Neural-network predictions

[ML-r2SCAN+D3] non-crystalline Se₄₇Ge₄₁As₁₂ (remark: a learned potential made the glass): formation energy = -0.09 eV/atom
[ML-DD-RSH-CAM] potassium sodium hafnium sulfide KNaHfS₃ (space group C2/m), sodium-on-sulfur antisite (remark: further charges may be stable): transition level above valence band (+1/0) = 3.34 eV
[ML-DFT-r2SCAN] gallium chromium selenide Ga₆Cr₄Se₁₅ (space group Cm), (010)-oriented surface, from the bulk band edges: ionization energy = 5.51 eV
[ML-HSE06+SOC] Ge/MgSe, (110) orientation, at the in-plane lattice constant of Ge (remark: this method failed a lab check): electron barrier from the first layer into the second = 0.35 eV
[ML-r2SCAN+rVV10] amorphous Ti44Bi37Cu19 oxide (remark: a learned potential made the glass): density = 6.42 g/cm³
[ML-PBEsol+SOC] Ga₅Sr₅Si₃Ge₂ (space group Pmmm): phonon-limited resistivity at 300 K = 63 μΩ cm
[ML-r2SCAN+rVV10] Mg(0001) on top of La₂O₃(0001) (A-type sesquioxide structure) (remark: this method failed a lab check): work of separation = 0.72 J/m²
[ML-HSE06+SOC] GaP/Al₀.₁₈₇₅In₀.₈₁₂₅P, (001) orientation, at the in-plane lattice constant of InP (remark: this method failed a lab check): hole barrier from the first layer into the second = 0.45 eV
[ML-DFT-r2SCAN] amorphous Fe53Ni21B26 (remark: a learned potential made the glass): density = 7.50 g/cm³
[ML-DFT-r2SCAN] LiGdMgN2 (space group C2/c): electronic permittivity by r2SCAN = 6.42
[ML-DFT-r2SCAN] Sr on AlGaN2(10-10): interface energy = 0.31 J/m²
[ML-RPBE] Na₂₁B₆Sb₂ (space group Fm3̄m), (100)-oriented surface: adsorption energy of H by RPBE = -0.24 eV
[ML-r2SCAN+rVV10] Bi(0001) on top of Ti-terminated Ti₅Si₃(0001) (Mn5Si3 structure) (remark: this method failed a lab check): work of separation = 1.72 J/m²
[ML-DFT-r2SCAN] AgAlSe₂O₈ (space group C2/m): mean electron effective mass = 0.49 m_e
[ML-r2SCAN+rVV10] dysprosium tantalum sulfide DyTa₃S₆ (space group P6₃22): mean linear thermal expansion at 300 K = 7.0 ppm/K
[ML-r2SCAN with HSE06 band edges] RhO2 on AlGaN2(10-10) (remark: this method failed a lab check): electron barrier = 2.56 eV
[ML-r2SCAN+rVV10] Na2LiScBr6 (space group R3): hole mass = 3.8 m_e
[ML-r2SCAN+rVV10] non-crystalline Si₀.₅₁B₀.₀₈N₀.₁H₀.₃₁ (1.971 g/cc) (remark: a learned potential made the glass): formation energy = -0.02 eV/atom
[an ML model of a learned potential] amorphous Sb oxynitride with 17% N: density = 4.98 g/cm³
[ML-DFT-HSE06] calcium niobium oxide Ca₄Nb₂O₉ (space group P6₃/m), oxygen-site vacancy (remark: further charges may be stable): transition level above valence band (+1/0) = 3.95 eV
[ML-r2SCAN+rVV10] InZnSbTe (space group Cc), neutral zinc-site vacancy, Zn-rich limit: formation energy = 1.59 eV
[ML-DFT-HSE06] Mg7Be8SiSe14S3 (space group P-1): estimated band gap = 3.44 eV
[ML-DFT-r2SCAN] lutetium zinc oxide Lu₂Zn₂O₅ (space group C2/c): shear modulus = 49 GPa
[ML-DFT-r2SCAN] CuZr₂Y₅N₃O₉ (space group Pnma): static dielectric constant = 20.3